Machine-learning estimates

Crystal  Space group  System  Functional  Remark  Result
Ca14Co7Si3  P4/mmm  -  ML-DFT-r2SCAN  -  bulk modulus B_0 37 GPa
CaY2Ag2Al7(0001) surface  R-3m  -  ML-RPBE  -  DFT (RPBE) adsorption energy for O* -1.7 eV
Tl2Sb2OS3(01-1) surface  P-1  -  ML-DFT-r2SCAN  -  E_surf 0.1 J m-2
film of Mo(110) on baddeleyite-structured ZrO2(−111)  -  -  ML-r2SCAN+rVV10 with HSE06 band edges  -  n-type SBH 1.4 eV
Al0.5Ga0.5As0.5Sb0.5–HgMgS (Hg fraction 0.3125) heterointerface, coherently strained to (001)-oriented In0.375Al0.625As  -  -  ML-HSE06 with spin–orbit coupling  this method failed a lab check  ΔE_v (Al0.5Ga0.5As0.5Sb0.5 relative to Hg0.3125Mg0.6875S) 1.8 eV
CdGaSbS  I-42d  -  ML-r2SCAN+rVV10  -  bulk modulus B_0 57 GPa
Mg4Ta6Mo6Ge2C9(001) surface  C2/m  -  an ML model of the study of adsorption in HSE06+D4 (starting from r2SCAN's structures)  -  adsorption energy of carbon from HSE06 with the D4 dispersion correction 3.8 eV
Sm3Ir4Si4  Immm  -  ML-DFT-HSE06  4f levels left out  predicted band gap E_g 0.0 eV
CoAu2Mo2Te5  R-3m  -  ML-r2SCAN+rVV10  -  predicted band gap E_g 0.0 eV
Ca2FeO3Cl  P4/nmm  -  ML-r2SCAN+U and HSE06  -  electronic contribution to the dielectric constant 3.9
Mg2BeN2  R-3m  -  ML-DFT-r2SCAN  without LO-TO splitting  highest optical phonon frequency at Γ 1206 cm⁻¹
non-crystalline 62.6Ta2O5·37.4CaO  -  -  ML-r2SCAN+rVV10  a learned potential made the glass  ΔE_f -3.1 eV per atom
InAlP2(110)/Mo2N interface  -  -  ML-DFT-r2SCAN  -  interface energy E_int 1.2 J m-2
Zr10Ta5V10Si18Ru5  Immm  -  ML-DFT-r2SCAN  -  room-temperature resistivity 92 μΩ·cm
monoclinic ZrO2(111) grown on monoclinic ZrSe3(001)  -  -  ML-r2SCAN+rVV10  this method failed a lab check  work of separation 0.4 J m-2
Hf5H12MnAl2O9  P-1  -  ML-DFT-HSE06  -  predicted band gap E_g 2.8 eV
cubic LaN(100) on a zircon-type HfSiO4(101) substrate  -  -  ML-r2SCAN+rVV10 with HSE06 band edges  -  ΔE_v (LaN relative to HfSiO4) 3.2 eV
Ti  P63/mmc  dilute Sr solute  ML-DFT-r2SCAN  -  solution energy E_sol (elemental solute reference) 3.3 eV
Pb2SO4  I4/m  -  ML-DFT-r2SCAN  -  rigidity modulus 15 GPa
Cu3Se2  P4mm  -  ML-DFT-r2SCAN  -  plasma energy 3.2 eV
ZrIr3 on AlGaN2(10-10)  -  -  ML-DFT-r2SCAN  -  interface energy E_int 1.7 J m-2
SrHfGaGe3  Amm2  -  ML-DFT-r2SCAN  -  predicted band gap E_g 0.0 eV
non-crystalline Ta32Ge27Sb10Se31  -  -  ML-r2SCAN with HSE06's shift  a learned potential made the glass; this method failed a lab check  predicted optical band gap (Tauc) 1.7 eV
La0.5Bi0.5Al0.75Sc0.25O3–Ba0.5Ca0.5Zr0.25Hf0.75O3 heterointerface, coherently strained to (001)-oriented SrTiO3  -  -  an ML model of a dielectric-dependent hybrid with spin–orbit coupling  this method failed a lab check  ΔE_v (La0.5Bi0.5Al0.75Sc0.25O3 relative to Ba0.5Ca0.5Zr0.25Hf0.75O3) 0.8 eV
Sr2Y2O5(10-12) surface  P-3m1  -  ML-DFT-r2SCAN  -  ionization potential (IP) 4.2 eV
Pb2AsP  Cm  -  ML-r2SCAN+rVV10  -  formation energy from the elements 0.0 eV per atom
amorphous Si29Sn9Te62  -  -  ML-r2SCAN+rVV10  a learned potential made the glass  Young's modulus E 19 GPa
PaSnSb  I4/mmm  -  ML-DFT-r2SCAN  -  plasma energy 3.7 eV
CeMgNb2O8  C2/m  -  ML-DFT-HSE06  -  formation energy from the elements -3.0 eV per atom
LaTaO4  P2/c  (11-1) surface, from the bulk band edges  ML-DFT-HSE06  -  ionization potential (IP) 7.8 eV
Fm-3m Co2MnSi(111) on P-3m1 CaMg2N2(0001)  -  -  ML-r2SCAN+rVV10 with HSE06 band edges  this method failed a lab check  n-type SBH 1.6 eV
AgAu31S16  R-3m  Au_i, in the growth that favours it most  ML-r2SCAN+rVV10 with HSE06 band edges  further charges may be stable  formation energy (E_F = E_g/2) 0.9 eV